Estimates for ideal, clean interfaces

Within estimated r2SCAN+rVV10, TaN(10-11) [P-62m] on a monoclinic Pt₃Si(10-1) substrate is found to have an interface separation energy of 3.05 J m⁻². Within estimated r2SCAN+rVV10, TiO₂(100) [P4₂/mnm] on a rhombohedral NaHF₂(01-12) substrate is found to have an interface separation energy of 0.5 J m⁻². Within estimated r2SCAN+rVV10, cubic YSb(100) on a tetragonal V₃S(110) substrate is found to have an interface separation energy of 1.78 J m⁻². cubic Lu₂Ti₂O₇(110) on a rhombohedral LaSb₅O₁₂(10-14) substrate was studied in estimated r2SCAN+rVV10, where its interface separation energy equals 1.12 J m⁻². I4/m Ti5Te4(110) on I41/a SrMoO4(112) was studied in estimated r2SCAN+rVV10 (remark: this method failed a lab check: work of separation), where its interface separation energy equals 0.6 J m⁻². monoclinic Ga₂Se₃(010) on a rhombohedral NaLuS₂(10-14) substrate was studied in estimated r2SCAN+rVV10, where its interface separation energy equals 0.64 J m⁻². Within estimated r2SCAN+rVV10, tetragonal TiSb₂(101) on a tetragonal Cu₂ZnGeS₄(110) substrate (remark: this method failed a lab check: work of separation) is found to have an interface separation energy of 0.87 J m⁻². Within estimated r2SCAN+rVV10, cubic V₃Si(100) on a cubic Ti₃AlC(100) substrate is found to have an interface separation energy of 3.74 J m⁻². cubic CrN(100) on an orthorhombic BaCu₂S₂(001) substrate was studied in estimated r2SCAN+rVV10, where its interface separation energy equals 1.32 J m⁻². Within estimated r2SCAN+rVV10, hexagonal PdTe(10-10) on an orthorhombic LaRh(010) substrate is found to have an interface separation energy of 2.13 J m⁻². F-43m TiNiSn(110) on Pbam PbZrO3(100) was studied in estimated r2SCAN+rVV10, where its interface separation energy equals 1.32 J m⁻². Within estimated r2SCAN+rVV10, Fe(110) on ZrO₂(110) (polar orthorhombic hafnia type) (remark: this method failed a lab check: a work of adhesion's change between two substrates) is found to have a work of interfacial separation per unit area of 2.13 J m⁻².